Calculated results with some random noise added

With approximate HSE, we obtain for Ti substituting for Hf adjacent to a vacancy on the Hf sublattice (Ti$_\text{Hf}$–V$_\text{Hf}$) in polar orthorhombic hafnium oxide (space group Pca2$_1$, No. 29) (remark: Ti_Hf–v_Hf(-5) may not be converged; Ti_Hf–v_Hf can rearrange into a lower defect; v_Hf(-4) may not be converged; v_Hf can rearrange into a lower defect) an association energy for Ti$_\text{Hf}$′ + V$_\text{Hf}$′′′′ → (Ti$_\text{Hf}$-V$_\text{Hf}$)′′′′′ (isolated defects minus complex) of -0.65 eV.
With approximate HSE, we obtain for B substituting for Ga adjacent to the Be interstitial (B$_\text{Ga}$–Be$_\text{i}$) in wurtzite gallium nitride an association energy for neutral defects (isolated defects minus complex) of 1.86 eV.
With approximate HSE, we obtain for B substituting for Si adjacent to Mg substituting for Si (B$_\text{Si}$–Mg$_\text{Si}$) in alpha-quartz silica (space group P3$_2$21, No. 154) (remark: the host may rearrange around Mg_Si(0)) an association energy for neutral defects (isolated defects minus complex) of 2.59 eV.
Calculations on Li substituting for Ga adjacent to Sn substituting for Ga (Li$_\text{Ga}$–Sn$_\text{Ga}$) in monoclinic gallium oxide with approximate HSE yield an association energy for Li$_\text{Ga}$′ + Sn$_\text{Ga}^{•}$ → (Li$_\text{Ga}$-Sn$_\text{Ga}$)$^{×}$ (isolated defects minus complex) of 0.24 eV.
Calculations on Ga substituting for Si adjacent to a vacancy on the C sublattice (Ga$_\text{Si}$–V$_\text{C}$) in 4H-silicon carbide with approximate HSE yield an association energy for Ga$_\text{Si}$′ + V$_\text{C}^{•}$ → (Ga$_\text{Si}$-V$_\text{C}$)$^{×}$ (isolated defects minus complex) of 1.65 eV.
With approximate HSE, we obtain for B substituting for Si adjacent to C substituting for Si (B$_\text{Si}$–C$_\text{Si}$) in β-silicon nitride an association energy for B$_\text{Si}^{×}$ + C$_\text{Si}^{×}$ → (B$_\text{Si}$-C$_\text{Si}$)$^{×}$ (isolated defects minus complex) of 0.34 eV.
With approximate HSE, we obtain for C on O's site next to N on O's site in α-Al2O3 (space group R-3c) an association energy for C$_\text{O}^{••}$ + N$_\text{O}^{×}$ → (C$_\text{O}$-N$_\text{O}$)$^{••}$ (isolated defects minus complex) of 3.39 eV.
Calculations on N substituting for O adjacent to Na substituting for Mg (N$_\text{O}$–Na$_\text{Mg}$) in magnesium oxide (MgO) (space group Fm$\bar{3}$m, No. 225) with approximate HSE yield an association energy for N$_\text{O}$′ + Na$_\text{Mg}$′ → (N$_\text{O}$-Na$_\text{Mg}$)′′ (isolated defects minus complex) of -1.08 eV.
Calculations on Li substituting for Zn adjacent to Sn substituting for In (Li$_\text{Zn}$–Sn$_\text{In}$) in IGZO (InGaZnO$_4$) (space group P2/m, No. 10) (ordered alloy phase) with approximate HSE yield an association energy for Li$_\text{Zn}^{×}$ + Sn$_\text{In}^{•}$ → (Li$_\text{Zn}$-Sn$_\text{In}$)$^{•}$ (isolated defects minus complex) of 0.16 eV.
With approximate HSE, we obtain for a substitutional As atom adjacent to a substitutional N atom (As$_\text{C}$–N$_\text{C}$) in diamond (carbon) an association energy for As$_\text{C}^{•}$ + N$_\text{C}^{•}$ → (As$_\text{C}$-N$_\text{C}$)$^{••}$ (isolated defects minus complex) of -0.78 eV.
Calculations on a substitutional C atom adjacent to a substitutional P atom (C$_\text{Ge}$–P$_\text{Ge}$) in diamond-cubic germanium with approximate HSE yield an association energy for C$_\text{Ge}^{×}$ + P$_\text{Ge}^{•}$ + e⁻ → (C$_\text{Ge}$-P$_\text{Ge}$)$^{×}$ (isolated defects minus complex) of -0.03 eV.
With approximate HSE, we obtain for O substituting for N adjacent to O substituting for N (O$_\text{N}$–O$_\text{N}$) in h-boron nitride (space group P6$_3$/mmc, No. 194) an association energy for O$_\text{N}$′ + O$_\text{N}^{×}$ → (O$_\text{N}$-O$_\text{N}$)′ (isolated defects minus complex) of 2.49 eV.